crystal	symmetry	theory	phonon contribution to the Helmholtz free energy (T = 50 K) [meV/atom]
Zn2(PO4)3	R-3c	ML-r2SCAN+U	83.0
K3SbSeS3	R3c	ML-r2SCAN+rVV10	27.3
C8H15N5O8	P-1, #2	ML-r²SCAN	203.4
Eu2 Pb1 Sn1 Te4	P4/mmm, #123	ML-r2SCAN+rVV10	12.4
Ag2 Cd1 In2 Se5	Imm2, #44	ML-r2SCAN+rVV10	20.1
Zr5Be2C3	Pmma	ML-r²SCAN	64.8
Fe(SCl4)F	P-1	ML-r2SCAN+U	36.3
Al3 Ba12 O32 Sc5 Ti4	P-1, #2	ML-r²SCAN	58.7
K2 Mo1 O6 Te1	P21/c, #14	ML-r²SCAN	58.7
Mg2 Mn1 N4 W1	P21, #4	ML-r²SCAN	74.5
Ga2 Mn3 W5	R32, #155	ML-r²SCAN	32.0
Cr1 In1 Se3	C2/m, #12	ML-r2SCAN+rVV10	27.7
C3 Ti1 Zr2	P-3m1, #164	ML-r²SCAN	73.2
MgZnCu2O6	P-1	ML-r2SCAN+U	69.9
C6 Ca1 La2 Pd3	P-6m2, #187	ML-r²SCAN	64.8
Ba2GeTe2S2	Ama2	ML-r2SCAN+rVV10	24.1